Zr5Pb2B8 (zirconium lead boride) (P-3m1, #164)
functional: ML-r2SCAN
shear modulus: 82 GPa